Surrogate-model predictions for known or invented materials (not simulated directly)

Task: estimate the ML-r2SCAN result for Al alloyed with La (T = 750 K).
Answer: free energy of segregation to grain boundaries -1.79 eV

Q: What does ML-r2SCAN+rVV10 give for melt-quenched amorphous In–Mg–Zn–Ga–O (17.8 at.% In, 12.5 at.% Mg, 10.2 at.% Zn, 4 at.% Ga and 55.5 at.% O) (remark: a learned potential made the glass)?
A: The formation energy is -2.01 eV/atom.

Task: estimate the ML model of a learned potential result for melt-quenched amorphous Si–Al–Y–O–N (15.3 at.% Si, 14.5 at.% Al, 11.6 at.% Y, 37 at.% O and 21.7 at.% N).
Answer: density 3.66 g/cm³

Task: estimate the ML-evGW0 result for BeCd$_{2}$NiO$_{4}$ in P1.
Answer: predicted band gap 1.55 eV

Task: estimate the ML-r2SCAN with HSE06 band edges result for the Sb$_\text{Ge}$ defect in ordered Ge$_{0.125}$Si$_{0.875}$ in P$\bar{4}$3m (remark: further charges may be stable).
Answer: transition level above valence band (+1/0) 0.92 eV

Task: estimate the ML-RPBE result for the (1 0 $\bar{1}$) surface of Ni$_{5}$Pt$_{6}$ in P1.
Answer: adsorption energy of H by RPBE -0.36 eV

Q: What does ML-r2SCAN give for CaMg3Ga8 in P-3m1?
A: The plasma frequency is 5.84 eV.

Q: What does ML-r2SCAN and r2SCAN+rVV10 give for BaSrCu2S3 in P212121?
A: The static dielectric constant is 13.1.

Q: What does ML-r2SCAN give for Ca$_{3}$Ti$_{2}$O$_{7}$ in I4/mmm?
A: The static dielectric constant is 146.

Task: estimate the ML-r2SCAN+rVV10 result for Na(110) on HfC(110) (rock salt structure) (remark: this method failed a lab check).
Answer: work of separation 1.76 J/m²

Task: estimate the ML-r2SCAN with HSE06 band edges result for S on As's site in Hf2RhIrAs2 in Pm (remark: further charges may be stable).
Answer: transition level above valence band (+1/0) 0.54 eV

Task: estimate the ML-r2SCAN result for the (0 1 0) surface of CuMgPtO$_{2}$(SO$_{4}$) in Cc.
Answer: ionization energy 6.01 eV

Task: estimate the ML-HSE06 result for the (0 1 0) surface of K$_{6}$Zr$_{2}$OS$_{6}$ in P2$_{1}$/c (from the bulk band edges).
Answer: ionization energy 4.66 eV

Task: estimate the ML-r2SCAN+rVV10 result for tetragonal Nb$_{3}$Si$_{2}$ (100) on α-Al (100) (remark: this method failed a lab check).
Answer: work of separation 3.14 J/m²

Q: What does ML-HSE06 give for N vacancy in SrBeZr2N4 in Cmcm (remark: further charges may be stable)?
A: The transition level above valence band (0/-1) is 2.09 eV.

Q: What does ML-r2SCAN give for MgPd$_{5}$Al in P4/mmm?
A: The bulk modulus is 144 GPa.

Task: estimate the ML-r2SCAN+rVV10 result for melt-quenched amorphous Te–Nb–Al–O (26.3 at.% Te, 4.6 at.% Nb, 2 at.% Al and 67.1 at.% O) (remark: a learned potential made the glass).
Answer: density 5.32 g/cm³

Q: What does ML-r2SCAN+D4 give for BiBrCl4 in C2/c?
A: The predicted band gap is 2.77 eV.

Q: What does ML-r2SCAN give for melt-quenched amorphous Ta–Ga–Mg–O (21.8 at.% Ta, 8.2 at.% Ga, 1.6 at.% Mg and 68.4 at.% O) (remark: a learned potential made the glass)?
A: The predicted gap with tail states is 3.67 eV.

Q: What does ML-r2SCAN+U give for Pb$_{3}$CoSb$_{2}$O$_{9}$ in P6$_{3}$/mmc?
A: The electron effective mass is 0.48 electron masses.

Task: estimate the ML-r2SCAN+rVV10 with HSE06 band edges result for the cubic GaSb (110)/trigonal La$_{2}$O$_{3}$ (0001) heterointerface.
Answer: valence offset (film less substrate) 2.95 eV

Task: estimate the ML-r2SCAN result for a dilute Ti solute in Ru in P63/mmc.
Answer: heat of solution from its element -1.09 eV

Task: estimate the ML-r2SCAN+U result for RbMgCeBr$_{6}$ in P$\bar{3}$1c.
Answer: predicted band gap 2.19 eV

Q: What does ML-r2SCAN give for NbPt$_{2}$Sn in R3m?
A: The predicted band gap is 0.00 eV.